Rough figures, taken from calculations and perturbed at random.

In the case of Sn replacing Ge or Si at the interface between Si₀.₅Ge₀.₅ and the Si(110) substrate (sheet concentration of 0.6×10¹⁴ atoms/cm²) (remark: the alloy is an ordered stand-in), the impurity energy at the interface relative to the Si interior from approximate DFT-r2SCAN is about 0.04 eV.
In the approximate DFT-HSE06 description of Sn in place of Al or In at the interface of In0.5Al0.5As on InP(001) (1.43×10¹⁴ per cm²), the segregation energy from bulk In₀.₅Al₀.₅As is -0.06 eV.
According to approximate DFT-HSE06, the segregation energy from bulk Al₀.₂₅Ga₀.₇₅N for Bi in place of N at the interface of Al0.25Ga0.75N on GaN(0001) (2.85×10¹⁴ per cm²) equals about -0.38 eV.
Going by approximate DFT-r2SCAN, the segregation energy from bulk Al₀.₅Ga₀.₅As for Si substituting for Al or Ga at the Al₀.₅Ga₀.₅As/GaAs(001) interface (sheet concentration of 0.78×10¹⁴ atoms/cm²) should be 0.0 eV.
The segregation energy from bulk GaAs obtained with approximate DFT-r2SCAN for O substituting for As or P at the In₀.₅Ga₀.₅P/GaAs(001) interface (sheet concentration of 0.78×10¹⁴ atoms/cm²) is about -0.52 eV.
For C replacing Ge or Si at the interface between Si₀.₅Ge₀.₅ and the Si(001) substrate (sheet concentration of 0.84×10¹⁴ atoms/cm²) (remark: the alloy is an ordered stand-in), the segregation energy from bulk Si₀.₅Ge₀.₅ at the approximate DFT-r2SCAN level of theory is about -0.17 eV.
Within the approximate DFT-HSE06 approximation, the impurity energy at the interface relative to the Si interior for Li as an interstitial at the interface of Ge on Si(001) (1.69×10¹⁴ per cm²) takes the value -0.03 eV.
Method: approximate DFT-HSE06; property: segregation energy from bulk In₀.₅Al₀.₅As; structure: the In₀.₅Al₀.₅As/In₀.₅Ga₀.₅As(001) heterojunction with an interfacial Te_As defect (sheet concentration of 1.44×10¹⁴ atoms/cm²); value: about -0.24 eV.
Using approximate DFT-r2SCAN, we find that the segregation energy from bulk In₀.₅Ga₀.₅P for the In₀.₅Al₀.₅P/In₀.₅Ga₀.₅P(001) heterojunction with an interfacial Te_P defect (sheet concentration of 0.78×10¹⁴ atoms/cm²) is 0.0 eV.
